Surrogate-model predictions

| formula | functional | remark | work of separation [J/m²] |
|---|---|---|---|
| Pb (001) on HfSi2 (101) | estimated r2SCAN+rVV10 | this method has passed no lab check, and failed one on pairs that react | 1.22 |
| Fd-3m YNi2(110) on I-42d ZnSnAs2(110) | estimated r2SCAN+rVV10 | this method failed a lab check: work of separation | 2.49 |
| TaN (10-10) (P-6m2) grown on CaZn2As2 (0001) (P-3m1) | estimated r2SCAN+rVV10 | this method failed a lab check: work of separation | 0.72 |
| ZrO2 (111) (Fm-3m) grown on BeS (111)B (F-43m) | estimated r2SCAN+rVV10 | - | 1.15 |
| InVO4 (011) (Cmcm) grown on AlInN2 (100) (Pmc2_1) [wurtzite (11-20)] | estimated r2SCAN+rVV10 | - | 2.38 |
| Rh (110) (Fm-3m) grown on Si3Ge (112) (P-4m2) [diamond structure (110)] | estimated r2SCAN+rVV10 | this method failed a lab check: work of separation | 4.71 |
| VN (100) (Fm-3m) grown on V3Sb (111) (Pm-3n) | estimated r2SCAN+rVV10 | - | 3.05 |
| YCu5 (10-10) (P6/mmm) grown on YGe3 (010) (Cmcm) | estimated r2SCAN+rVV10 | - | 3.03 |
| Immm Ti3B4(001) on P63/mmc BaAgSb(10-12) | estimated r2SCAN+rVV10 | this method failed a lab check: work of separation | 1.57 |
| ScPt (110) (Pm-3m) grown on CdTe (110) (F-43m) | estimated r2SCAN+rVV10 | this method failed a lab check: work of separation | 1.32 |
| Co2B (101) (I4/mcm) grown on PdCoO2 (0001) (R-3m) | estimated r2SCAN+rVV10 | - | 4.81 |
| TiAl (110) (P4/mmm) grown on V2B3 (010) (Cmcm) | estimated r2SCAN+rVV10 | - | 4.43 |
| P63/mmc Tm(10-11) on Fm-3m Pt(100) | estimated r2SCAN+rVV10 | - | 5.66 |
| InBi (001) (P4/nmm) grown on NbPd3 (001) (I4/mmm) | estimated r2SCAN+rVV10 | - | 2.27 |
| TmIn3 (100) (Pm-3m) grown on PrPt2 (110) (Fd-3m) | estimated r2SCAN+rVV10 | - | 2.91 |
| TiB2 (0001) (P6/mmm) grown on SrF2 (111) (Fm-3m) | estimated r2SCAN+rVV10 | this method failed a lab check: work of separation | 0.89 |
| Zr2N2S (0001) (P6_3/mmc) grown on ZnGeN2 (100) (Pna2_1) | estimated r2SCAN+rVV10 | - | 1.58 |
| Ti2InN (0001) (P6_3/mmc) grown on TiAl3 (112) (I4/mmm) | estimated r2SCAN+rVV10 | - | 4 |
| P42/mnm RuO2(110) on F-43m TmNiSb(100) | estimated r2SCAN+rVV10 | this method failed a lab check: work of separation | 2.83 |
| CaCO3 (10-14) (R-3c) grown on ZrS2 (0001) (P-3m1) | estimated r2SCAN+rVV10 | - | 0.32 |
| Nb2Se3 (10-1) (P2_1/m) grown on Pt3Si (10-1) (C2/m) | estimated r2SCAN+rVV10 | - | 0.99 |
| CrB4 (100) (Pnnm) grown on AlGaAs2 (100) (P-4m2) [zincblende (110)] | estimated r2SCAN+rVV10 | this method failed a lab check: work of separation | 2.32 |
| PtGe (011) (Pnma) grown on YSi (010) (Cmcm) | estimated r2SCAN+rVV10 | - | 2.13 |
| Pm-3m HoHg(110) on I41/a SrZnF4(001) | estimated r2SCAN+rVV10 | this method failed a lab check: work of separation | 1.49 |